Machine-learning estimates, not calculations

NiAl(110) on KCl(110) (rock salt structure)
functional: ML-estimated r²SCAN+rVV10
remark: this method failed a lab check: a work of adhesion's change between two substrates
work of separation W_sep: 0.39 J/m2

P-6m2 MoP(10-11) on P6422 TaSi2(0001)
functional: ML-estimated r²SCAN+rVV10
work of separation W_sep: 4.3 J/m2

monoclinic Ir4Si5(10-1)/hexagonal manganese telluride (0001) interface
functional: ML-estimated r²SCAN+rVV10
remark: this method failed a lab check: work of separation
work of separation W_sep: 1.23 J/m2

Immm Ti3B4(001) on I4/mcm TlSe(100)
functional: ML-estimated r²SCAN+rVV10
remark: this method failed a lab check: work of separation
work of separation W_sep: 2.27 J/m2